Approximate values from a learned model for known or invented materials (not calculations):

NaSr6CeTe7S16 in C2/c by ML-r2SCAN+rVV10 => elastic shear modulus 16.1 GPa